Neural-network predictions for possibly hypothetical materials.

## cubic ZrO$_{2}$(111)/trigonal MgAl$_{2}$C$_{2}$(0001)
ML-r²SCAN+rVV10 with HSE06 band edges results
valence band offset ΔE$_{v}$ (positive if lower in MgAl$_{2}$C$_{2}$): -3.6 eV